TcBa2LiN4 [P2_1/m], Li vacancy | ML-r2SCAN with HSE06 band edges (remark: further charges may be stable) | charge-state transition level (0/-) referenced to the VBM: 0.6 eV